# Surrogate-model predictions for known or invented materials (not first-principles results)

According to ML-r2SCAN+rVV10, cubic CaF₂ (110) on top of rhombohedral Cs₂O (101̄4) (remark: this method failed a lab check) has a separation work of 0.8 J m⁻².
At the ML-r2SCAN+rVV10 level, cubic CoAl₂O₄ (111) on top of zinc-blende ZnTe (111)A, fit 2 (remark: this method failed a lab check) shows a separation work of 1.1 J m⁻².
At the ML-r2SCAN+rVV10 level, tetragonal Sn (110) on top of monoclinic Pt₃Si (111̄) (remark: this method failed a lab check) shows a separation work of 2.5 J m⁻².
At the ML-r2SCAN+rVV10 level, cubic ScPt (110) on top of trigonal Ge₂Sb₂Te₅ (0001) (remark: this method failed a lab check) shows a separation work of 1.1 J m⁻².
According to ML-r2SCAN+rVV10, cubic Y₂Ti₂O₇ (100) on top of orthorhombic Sb₂S₃ (100) (remark: this method failed a lab check) has a separation work of 0.6 J m⁻².
According to ML-r2SCAN+rVV10, tetragonal YSi₂ (001) on top of SnSe (100) [Pnma] (remark: this method failed a lab check) has a separation work of 0.6 J m⁻².
According to ML-r2SCAN+rVV10, Imma NiFe2O4(100) [spinel (110)] on P63mc InN(11-20), fit 3 (remark: this method failed a lab check) has a separation work of 2.1 J m⁻².
According to ML-r2SCAN+rVV10, A15 Nb₃Au (100) on top of rhombohedral NdAlO₃ (011̄2) (remark: this method failed a lab check) has a separation work of 2.4 J m⁻².
According to ML-r2SCAN+rVV10, rock-salt TbAs (100) on top of monoclinic Y₂MoO₆ (010), fit 2 (remark: this method failed a lab check) has a separation work of 1.1 J m⁻².
At the ML-r2SCAN+rVV10 level, tetragonal TiAl₃ (001) on top of cubic LaSn₃ (100) (remark: this method failed a lab check) shows a separation work of 2.5 J m⁻².
At the ML-r2SCAN+rVV10 level, cubic ScPt (111) on top of cubic SiGe (110) (remark: this method failed a lab check) shows a separation work of 2.7 J m⁻².
At the ML-r2SCAN+rVV10 level, cubic BaNbO₃ (110) on top of orthorhombic AlInN₂ (100) [wurtzite (11-20)], fit 2 (remark: this method failed a lab check) shows a separation work of 1.8 J m⁻².